At the ML-r2SCAN+rVV10 level, the Ag(111)–VN(001) interface (remark: this method failed a lab check) shows an ideal work of separation of 1.34 J m-2. According to ML-r2SCAN+rVV10, Cr(110) on SiC(110) (zinc blende structure) (remark: this method failed a lab check) has an ideal work of separation of 3.90 J m-2. According to ML-r2SCAN+rVV10, the V(110)–Ta$_{3}$N$_{5}$(011) interface (remark: this method failed a lab check) has an ideal work of separation of 3.40 J m-2. According to ML-r2SCAN+rVV10, the Bi(0001)–YAlO$_{3}$(010) interface (remark: this method failed a lab check) has an ideal work of separation of 0.89 J m-2. At the ML-r2SCAN+rVV10 level, the Co(0001)–NaF(001) interface (remark: this method failed a lab check) shows an ideal work of separation of 0.39 J m-2. At the ML-r2SCAN+rVV10 level, the Al(001)–Ta$_{2}$C(0001) interface (remark: this method failed a lab check) shows an ideal work of separation of 4.24 J m-2. According to ML-r2SCAN+rVV10, the Fe(110)–CaZrO$_{3}$(001) interface (remark: this method failed a lab check) has an ideal work of separation of 1.75 J m-2. At the ML-r2SCAN+rVV10 level, Be(0001) on Y2SiO5(001) (X2 oxyorthosilicate structure) (remark: this method failed a lab check) shows an ideal work of separation of 1.00 J m-2. According to ML-r2SCAN+rVV10, the NiAl(110)–Si-terminated Mo$_{3}$Si(110) interface (remark: this method failed a lab check) has an ideal work of separation of 3.15 J m-2. At the ML-r2SCAN+rVV10 level, the TiAl(101)–CdF$_{2}$(110) interface (remark: this method failed a lab check) shows an ideal work of separation of 2.16 J m-2. At the ML-r2SCAN+rVV10 level, Ag(111) on LaPO4(001) (monazite structure) (remark: this method failed a lab check) shows an ideal work of separation of 0.57 J m-2. At the ML-r2SCAN+rVV10 level, the Al(001)–NiSi$_{2}$(111) interface (remark: this method failed a lab check) shows an ideal work of separation of 2.00 J m-2. According to ML-r2SCAN+rVV10, the Ag(111)–ZnWO$_{4}$(010) interface (remark: this method failed a lab check) has an ideal work of separation of 0.65 J m-2. At the ML-r2SCAN+rVV10 level, Ru(0001) on V2C(110) (ζ-Fe2N structure) (remark: this method failed a lab check) shows an ideal work of separation of 4.85 J m-2. At the ML-r2SCAN+rVV10 level, the Bi(0001)–Ta$_{2}$O$_{5}$(110) interface (remark: this method failed a lab check) shows an ideal work of separation of 0.43 J m-2. According to ML-r2SCAN+rVV10, the Na(110)–C-terminated W$_{2}$C(110) interface (remark: this method failed a lab check) has an ideal work of separation of 1.50 J m-2. At the ML-r2SCAN+rVV10 level, the NiAl(110)–MgTiO$_{3}$(0001) interface (remark: this method failed a lab check) shows an ideal work of separation of 0.93 J m-2. At the ML-r2SCAN+rVV10 level, V(110) on ZrSi2(001) (C49 structure) (remark: this method failed a lab check) shows an ideal work of separation of 4.29 J m-2. According to ML-r2SCAN+rVV10, the Cr(110)–ZnTiO$_{3}$(0001) interface (remark: this method failed a lab check) has an ideal work of separation of 1.53 J m-2. According to ML-r2SCAN+rVV10, Cr(110) on BeO(11−20) (wurtzite structure) (remark: this method failed a lab check) has an ideal work of separation of 1.11 J m-2. According to ML-r2SCAN+rVV10, the AgMg(110)–LaAlO$_{3}$(10$\bar{1}$0) interface (remark: this method failed a lab check) has an ideal work of separation of 0.96 J m-2. At the ML-r2SCAN+rVV10 level, the RuAl(110)–Zr-terminated CaZrO$_{3}$(010) interface (remark: this method failed a lab check) shows an ideal work of separation of 1.57 J m-2. According to ML-r2SCAN+rVV10, the Cr(110)–La$_{2}$O$_{3}$(0001) interface (remark: this method failed a lab check) has an ideal work of separation of 1.68 J m-2. At the ML-r2SCAN+rVV10 level, the Ba(110)–tungsten carbide-type TaN(10$\bar{1}$0) interface (remark: this method failed a lab check) shows an ideal work of separation of 1.73 J m-2. At the ML-r2SCAN+rVV10 level, the TiAl(101)–MoB(112) interface (remark: this method failed a lab check) shows an ideal work of separation of 4.13 J m-2. According to ML-r2SCAN+rVV10, the Ga(010)–HfGeO$_{4}$(001) interface (remark: this method failed a lab check) has an ideal work of separation of 0.75 J m-2. At the ML-r2SCAN+rVV10 level, the Ru(0001)–Si-terminated Ti$_{3}$SiC$_{2}$(0001) interface (remark: this method failed a lab check) shows an ideal work of separation of 4.85 J m-2. At the ML-r2SCAN+rVV10 level, the Au(111)–Al-terminated Ta$_{2}$AlC(0001) interface (remark: this method failed a lab check) shows an ideal work of separation of 3.28 J m-2. According to ML-r2SCAN+rVV10, the W(110)–IrO$_{2}$(101) interface (remark: this method failed a lab check) has an ideal work of separation of 4.66 J m-2. At the ML-r2SCAN+rVV10 level, the Ni(001)–Li$_{3}$PO$_{4}$(110) interface (remark: this method failed a lab check) shows an ideal work of separation of 0.70 J m-2. At the ML-r2SCAN+rVV10 level, Os(0001) on HfGeO4(001) (scheelite structure) (remark: this method failed a lab check) shows an ideal work of separation of 1.61 J m-2. At the ML-r2SCAN+rVV10 level, the Ca(111)–CoSi$_{2}$(110) interface (remark: this method failed a lab check) shows an ideal work of separation of 2.66 J m-2.